- monoclinic Ca3Hf2P4 [C2/m]: ML-DFT (r2SCAN) Poisson's ratio (μ) 0.243
- In2WO6 [P42/mnm]: ML-DFT (r2SCAN) mean vibrational frequency 355 cm⁻¹